Estimated by a model fitted to DFT

compound; functional; remark; work of interfacial separation [J/m^2]
Fd-3m Si(111) on P42/mnm CoF2(100); surrogate r²SCAN+rVV10; -; 1.65
cubic BeS (111)B/hexagonal PbI2 (0001); surrogate r²SCAN+rVV10; -; 0.25
P-3m1 HfTe2(0001) on R-3m RbSmO2(10-14); surrogate r²SCAN+rVV10; this method failed a lab check: work of separation; 0.48
rhombohedral PdCoO2 (01-12)/cubic TiPtSn (110); surrogate r²SCAN+rVV10; this method failed a lab check: work of separation; 3.15